Surrogate-model predictions

With estimated HSE06, we obtain for the Si_Ce-C_i complex in ceria (CeO2) [Fm-3m] a binding energy (positive if they attract) (Si_Ce(0) + C_i(-2) → Si_Ce–C_i(-2)) of 1.52 eV. Calculations on the Zr_Sn-Zr_Sn complex in rutile SnO2 with ML-predicted HSE06 yield an energy gain upon Zr_Sn(0) + Zr_Sn(0) → Zr_Sn–Zr_Sn(0) of 0.14 eV. Calculations on the Ga vacancy next to Ba on the Ga sublattice in InGaZnO4 [P2/m] (an ordered alloy) with estimated HSE06 yield a binding energy associated with Ba_Ga(-1) + v_Ga(0) → Ba_Ga–v_Ga(-1) of 1.72 eV. Calculations on a nearest-neighbor pair of Zn on the Al site and P at an Al site in wurtzite AlN with surrogate HSE06 yield a binding energy of the neutral pair of 3.44 eV.